Machine-learning estimates, not calculations

| formula | symmetry | case | method | remark | result |
|---|---|---|---|---|---|
| α-quartz SiO2 | P3221 | interstitial F next to interstitial N | estimated HSE | - | binding energy E$_{b}$ for $\mathrm{F_{i}}$ (q = -1) + $\mathrm{N_{i}}$ (q = 0) → ($\mathrm{F_{i}}$-$\mathrm{N_{i}}$) (q = -1) (isolated defects minus complex) 0.54 eV |
| α-Al2O3 | R-3c | In on Al's site next to P on O's site | ML-predicted HSE | - | binding energy E$_{b}$ for $\mathrm{In_{Al}}$ (q = 0) + $\mathrm{P_{O}}$ (q = +2) → ($\mathrm{In_{Al}}$-$\mathrm{P_{O}}$) (q = +2) (isolated defects minus complex) 0.55 eV |
| 2H-tungsten diselenide | - | F-Cl pair ($\mathrm{F_{Se}}$–$\mathrm{Cl_{i}}$) | surrogate HSE | - | binding energy E$_{b}$ for $\mathrm{F_{Se}}$ (q = +1) + $\mathrm{Cl_{i}}$ (q = +1) → ($\mathrm{F_{Se}}$-$\mathrm{Cl_{i}}$) (q = +2) (isolated defects minus complex) 0.24 eV |
| hafnon (hafnium orthosilicate) | - | Sr-Ti pair ($\mathrm{Sr_{Hf}}$–$\mathrm{Ti_{Si}}$) | ML-predicted HSE | - | binding energy E$_{b}$ for neutral pair from neutral constituents (isolated defects minus complex) 0.35 eV |
| MgO | Fm-3m | La on Mg's site next to interstitial C | ML-estimated HSE | - | binding energy E$_{b}$ for E$_{F}$ at the VBM (isolated defects minus complex) -1.82 eV |
| c-boron nitride | - | Mg-vacancy pair ($\mathrm{Mg_{B}}$–$\mathrm{V_{N}}$) | surrogate HSE | - | binding energy E$_{b}$ for neutral pair from neutral constituents (isolated defects minus complex) 7.07 eV |
| baddeleyite-type hafnia | - | B-Ca pair ($\mathrm{B_{Hf}}$–$\mathrm{Ca_{Hf}}$) | estimated HSE | shallow levels aren't counted | E$_{c}$ − ε(-3/-1) 3.77 eV |
| bixbyite In2O3 | Ia-3 | Na on In's site next to Ti on In's site | estimated HSE | - | binding energy E$_{b}$ for $\mathrm{Na_{In}}$ (q = -1) + $\mathrm{Ti_{In}}$ (q = +1) → ($\mathrm{Na_{In}}$-$\mathrm{Ti_{In}}$) (q = 0) (isolated defects minus complex) 0.78 eV |
| zirconium dioxide | P4$_{2}$/nmc, #137 | interstitial Ru diffusion, tetragonal, charge state +2 | ML-HSE | - | migration barrier 2.86 eV |
| HfZrO4 | Pc | Ga on Zr's site next to S on O's site, an ordered alloy | ML-estimated HSE | shallow levels aren't counted | ε(+5/+7) − E$_{v}$ 0.67 eV |
| silicon | - | Cu-O pair ($\mathrm{Cu_{i}}$–$\mathrm{O_{i}}$) | estimated HSE | shallow levels aren't counted | ε(0/+1) − E$_{v}$ 1.07 eV |
| zinc telluride | - | interstitial Si diffusion, charge state 0 | estimated r²SCAN | - | migration barrier 0.52 eV |
| nickel monosilicide | Pnma, #62 | Ge–vacancy pair moving on the Ni sublattice, orthorhombic | estimated r²SCAN | - | migration barrier 2.4 eV |
| Si2N2O | Cmc21 | As on O's site next to N on O's site | ML-predicted HSE | - | binding energy E$_{b}$ for $\mathrm{As_{O}}$ (q = +2) + $\mathrm{N_{O}}$ (q = 0) → ($\mathrm{As_{O}}$-$\mathrm{N_{O}}$) (q = +2) (isolated defects minus complex) 1.74 eV |
| rhombohedral LAO | - | Cl-Ge pair ($\mathrm{Cl_{O}}$–$\mathrm{Ge_{Al}}$) | ML-estimated HSE | shallow levels aren't counted | ε(+1/+2) − E$_{v}$ 4.7 eV |
| 4H-silicon carbide | - | P-vacancy pair ($\mathrm{P_{C}}$–$\mathrm{V_{C}}$) | estimated HSE | shallow levels aren't counted | ε(0/+1) − E$_{v}$ 2.06 eV |